# Estimates from a network trained on simulations (not first-principles results)

Task: estimate the ML-HSE06 result for CrGaLa2O6 in No. 14.
Answer: estimated energy band gap 4.45 eV

Task: estimate the ML-HSE06 result for C13H13ClLiN2O3 in No. 2.
Answer: estimated energy band gap 3.38 eV

Q: What does ML-HSE06 give for Hg2Ca3SrBa3O9 in No. 217?
A: The estimated energy band gap is 3.24 eV.

Task: estimate the ML-DD-r²SCANH result for NbLi3O3 in No. 194.
Answer: estimated energy band gap 2.44 eV

Q: What does ML-HSE06 give for MnHgAg2Cl6 in No. 146?
A: The estimated energy band gap is 2.50 eV.

Q: What does ML-HSE06 give for KSc2ZrO2N2 in R-3m?
A: The estimated energy band gap is 0.00 eV.

Q: What does ML-HSE06 give for KSbTeO6 in No. 149?
A: The estimated energy band gap is 4.65 eV.

Task: estimate the ML-HSE06 result for Pb2Te5 in C2/m.
Answer: estimated energy band gap 0.47 eV

Q: What does ML-HSE06 give for PuPb2Cl8 in No. 12?
A: The estimated energy band gap is 2.30 eV.

Task: estimate the ML-HSE06 result for Sr3P2H4 in No. 12.
Answer: estimated energy band gap 1.84 eV

Task: estimate the ML-HSE06 result for CuCaSi2 in No. 11.
Answer: estimated energy band gap 0.00 eV

Q: What does ML-HSE06 give for VPdO4 in No. 15?
A: The estimated energy band gap is 1.63 eV.

Q: What does ML-HSE06 give for SnInZnCl5 in No. 15?
A: The estimated energy band gap is 3.80 eV.

Q: What does ML-HSE06 give for CsLiThTe3 in Cmcm?
A: The estimated energy band gap is 2.31 eV.

Task: estimate the ML-HSE06 result for Ag2Mg9Ca in No. 141.
Answer: estimated energy band gap 0.00 eV

Task: estimate the ML-HSE06 result for MnAg2SbS4 in No. 31.
Answer: estimated energy band gap 0.03 eV

Q: What does ML-HSE06 give for BiPb2O2I2F in No. 129?
A: The estimated energy band gap is 2.20 eV.

Task: estimate the ML-HSE06 result for Tm3Au3Sb4 in I-43d (remark: 4f levels left out).
Answer: estimated energy band gap 0.99 eV

Q: What does ML-HSE06 give for Nb4CsBr11 in No. 51?
A: The estimated energy band gap is 0.98 eV.

Task: estimate the ML-HSE06 result for PaLa2Cs2S6 in No. 12.
Answer: estimated energy band gap 2.07 eV

Q: What does ML-HSE06 give for Ra(OH)At·4H2O in No. 2?
A: The estimated energy band gap is 4.10 eV.

Task: estimate the ML-HSE06 result for Mg2Hg2Sb2Se in No. 166.
Answer: estimated energy band gap 0.06 eV

Task: estimate the ML-HSE06 result for Be4Al4Sb4SeS3 in R3m.
Answer: estimated energy band gap 1.03 eV

Q: What does ML-QSGW give for Hg3Cu2S4 in No. 15?
A: The estimated energy band gap is 1.35 eV.